## interface of β-Al1.25In0.5Ga0.25O3 with β-Al0.25In0.5Ga1.25O3 grown on β-In0.25Ga1.75O3(−201)
an ML model of a dielectric-dependent hybrid with spin–orbit coupling results
remark: this method failed a lab check
band offset VBM(β-Al1.25In0.5Ga0.25O3) − VBM(β-Al0.25In0.5Ga1.25O3): -0.3 eV

## Sr0.5Ca0.5SnO3/SrSnO3 on Sc0.5Bi0.5Al0.5Lu0.5O3(001)
an ML model of a dielectric-dependent hybrid with spin–orbit coupling results
remark: this method failed a lab check
band offset VBM(Sr0.5Ca0.5SnO3) − VBM(SrSnO3): 0.0 eV

## interface of NaSbO3 with LaAlO3 grown on SrTiO3(001)
an ML model of a dielectric-dependent hybrid with spin–orbit coupling results
remark: this method failed a lab check
band offset VBM(NaSbO3) − VBM(LaAlO3): -0.8 eV

## PbHf0.75Ti0.25O3/PbSnO3 on PbSnO3(001)
an ML model of a dielectric-dependent hybrid with spin–orbit coupling results
remark: this method failed a lab check
band offset VBM(PbHf0.75Ti0.25O3) − VBM(PbSnO3): 0.3 eV

## Sr0.5Pb0.5Zr0.25Ge0.75O3/PbTiO3 on KTaO3(001)
an ML model of a dielectric-dependent hybrid with spin–orbit coupling results
remark: this method failed a lab check
band offset VBM(Sr0.5Pb0.5Zr0.25Ge0.75O3) − VBM(PbTiO3): -0.4 eV

## interface of KNbO3 with BiAl0.25Sc0.75O3 grown on BaTiO3(001)
an ML model of a dielectric-dependent hybrid with spin–orbit coupling results
remark: this method failed a lab check
band offset VBM(KNbO3) − VBM(BiAl0.25Sc0.75O3): -0.7 eV

## interface of NaSbO3 with YScO3 grown on La0.5Bi0.5Al0.5Sc0.5O3(001)
an ML model of a dielectric-dependent hybrid with spin–orbit coupling results
remark: this method failed a lab check
band offset VBM(NaSbO3) − VBM(YScO3): -0.9 eV

## interface of AgNbO3 with PbTi0.5Ge0.5O3 grown on AgNbO3(001)
an ML model of a dielectric-dependent hybrid with spin–orbit coupling results
remark: this method failed a lab check
band offset VBM(AgNbO3) − VBM(PbTi0.5Ge0.5O3): -0.2 eV

## Ca0.5Pb0.5TiO3/LaAlO3 on PbTiO3(001)
an ML model of a dielectric-dependent hybrid with spin–orbit coupling results
remark: this method failed a lab check
band offset VBM(Ca0.5Pb0.5TiO3) − VBM(LaAlO3): 1.2 eV

## interface of YLuO3 with KNbO3 grown on PbSnO3(001)
an ML model of a dielectric-dependent hybrid with spin–orbit coupling results
remark: this method failed a lab check
band offset VBM(YLuO3) − VBM(KNbO3): 0.1 eV

## interface of PbHf0.75Ti0.25O3 with SrZr0.25Hf0.75O3 grown on LaInO3(001)
an ML model of a dielectric-dependent hybrid with spin–orbit coupling results
remark: this method failed a lab check
band offset VBM(PbHf0.75Ti0.25O3) − VBM(SrZr0.25Hf0.75O3): 1.2 eV

## interface of PbZr0.25Sn0.75O3 with YIn0.75Lu0.25O3 grown on Ba0.5Ca0.5SnO3(001)
an ML model of a dielectric-dependent hybrid with spin–orbit coupling results
remark: this method failed a lab check
band offset VBM(PbZr0.25Sn0.75O3) − VBM(YIn0.75Lu0.25O3): 0.3 eV

## interface of β-(Al0.75In0.25)2O3 with β-Al0.75In0.25GaO3 grown on β-Al0.75Ga1.25O3(010)
an ML model of a dielectric-dependent hybrid with spin–orbit coupling results
remark: this method failed a lab check
band offset VBM(β-Al1.5In0.5O3) − VBM(β-Al0.75In0.25GaO3): -0.2 eV

## interface of β-Al0.75In0.25GaO3 with β-(Al0.25Ga0.75)2O3 grown on β-In0.5Ga1.5O3(001)
an ML model of a dielectric-dependent hybrid with spin–orbit coupling results
remark: this method failed a lab check
band offset VBM(β-Al0.75In0.25GaO3) − VBM(β-Al0.5Ga1.5O3): -0.1 eV

## β-Ga2O3/β-Al1.25In0.5Ga0.25O3 on β-Al1.5Ga0.5O3(010)
an ML model of a dielectric-dependent hybrid with spin–orbit coupling results
remark: this method failed a lab check
band offset VBM(β-Ga2O3) − VBM(β-Al1.25In0.5Ga0.25O3): 0.1 eV

## β-Ga2O3/β-Al0.75In0.5Ga0.75O3 on β-Al0.5In0.25Ga1.25O3(010)
an ML model of a dielectric-dependent hybrid with spin–orbit coupling results
remark: this method failed a lab check
band offset VBM(β-Ga2O3) − VBM(β-Al0.75In0.5Ga0.75O3): 0.0 eV

## interface of SrZrO3 with Ba0.5Ca0.5SnO3 grown on LaYO3(001)
an ML model of a dielectric-dependent hybrid with spin–orbit coupling results
remark: this method failed a lab check
band offset VBM(SrZrO3) − VBM(Ba0.5Ca0.5SnO3): 0.1 eV

## interface of Ba0.5Pb0.5ZrO3 with Sr0.5Pb0.5HfO3 grown on La0.5Y0.5Ga0.25Sc0.75O3(001)
an ML model of a dielectric-dependent hybrid with spin–orbit coupling results
remark: this method failed a lab check
band offset VBM(Ba0.5Pb0.5ZrO3) − VBM(Sr0.5Pb0.5HfO3): -0.1 eV

## interface of Ba0.5Pb0.5SnO3 with Y0.5Bi0.5ScO3 grown on LaScO3(001)
an ML model of a dielectric-dependent hybrid with spin–orbit coupling results
remark: this method failed a lab check
band offset VBM(Ba0.5Pb0.5SnO3) − VBM(Y0.5Bi0.5ScO3): -0.9 eV

## interface of BaSnO3 with KTa0.5Sb0.5O3 grown on SrZrO3(001)
an ML model of a dielectric-dependent hybrid with spin–orbit coupling results
remark: this method failed a lab check
band offset VBM(BaSnO3) − VBM(KTa0.5Sb0.5O3): -0.2 eV

## interface of K0.5Ag0.5SbO3 with SrZr0.5Sn0.5O3 grown on La0.5Y0.5ScO3(001)
an ML model of a dielectric-dependent hybrid with spin–orbit coupling results
remark: this method failed a lab check
band offset VBM(K0.5Ag0.5SbO3) − VBM(SrZr0.5Sn0.5O3): 1.0 eV

## interface of PbSnO3 with NaSbO3 grown on SrTiO3(001)
an ML model of a dielectric-dependent hybrid with spin–orbit coupling results
remark: this method failed a lab check
band offset VBM(PbSnO3) − VBM(NaSbO3): 1.4 eV

## interface of SrSnO3 with SrTiO3 grown on PrScO3(001)
an ML model of a dielectric-dependent hybrid with spin–orbit coupling results
remark: this method failed a lab check
band offset VBM(SrSnO3) − VBM(SrTiO3): -1.0 eV

## interface of Y0.5Bi0.5ScO3 with PbSnO3 grown on SrHf0.25Ti0.75O3(001)
an ML model of a dielectric-dependent hybrid with spin–orbit coupling results
remark: this method failed a lab check
band offset VBM(Y0.5Bi0.5ScO3) − VBM(PbSnO3): 0.4 eV

## interface of Ba0.5Ca0.5ZrO3 with LaAl0.5Y0.5O3 grown on Ca0.5Pb0.5HfO3(001)
an ML model of a dielectric-dependent hybrid with spin–orbit coupling results
remark: this method failed a lab check
band offset VBM(Ba0.5Ca0.5ZrO3) − VBM(LaAl0.5Y0.5O3): -0.5 eV

## interface of SrZrO3 with AgTa0.25Nb0.75O3 grown on PrScO3(001)
an ML model of a dielectric-dependent hybrid with spin–orbit coupling results
remark: this method failed a lab check
band offset VBM(SrZrO3) − VBM(AgTa0.25Nb0.75O3): -1.2 eV

## interface of KNb0.75Sb0.25O3 with K0.5Ag0.5Ta0.5Nb0.5O3 grown on PbTiO3(001)
an ML model of a dielectric-dependent hybrid with spin–orbit coupling results
remark: this method failed a lab check
band offset VBM(KNb0.75Sb0.25O3) − VBM(K0.5Ag0.5Ta0.5Nb0.5O3): -0.6 eV

## interface of β-(Al0.75In0.25)2O3 with β-AlGaO3 grown on β-AlIn0.25Ga0.75O3(010)
an ML model of a dielectric-dependent hybrid with spin–orbit coupling results
remark: this method failed a lab check
band offset VBM(β-Al1.5In0.5O3) − VBM(β-AlGaO3): -0.2 eV

## SrZr0.75Sn0.25O3/KTaO3 on CaGeO3(001)
an ML model of a dielectric-dependent hybrid with spin–orbit coupling results
remark: this method failed a lab check
band offset VBM(SrZr0.75Sn0.25O3) − VBM(KTaO3): 0.0 eV

## interface of K0.5Na0.5NbO3 with La0.5Bi0.5ScO3 grown on YAl0.25Lu0.75O3(001)
an ML model of a dielectric-dependent hybrid with spin–orbit coupling results
remark: this method failed a lab check
band offset VBM(K0.5Na0.5NbO3) − VBM(La0.5Bi0.5ScO3): -0.7 eV

## interface of β-Al2O3 with β-Al0.5In0.25Ga1.25O3 grown on β-Al1.5In0.5O3(−201)
an ML model of a dielectric-dependent hybrid with spin–orbit coupling results
remark: this method failed a lab check
band offset VBM(β-Al2O3) − VBM(β-Al0.5In0.25Ga1.25O3): -0.6 eV

## interface of PbTiO3 with LaAl0.25Y0.75O3 grown on Sr0.5Ca0.5HfO3(001)
an ML model of a dielectric-dependent hybrid with spin–orbit coupling results
remark: this method failed a lab check
band offset VBM(PbTiO3) − VBM(LaAl0.25Y0.75O3): 1.1 eV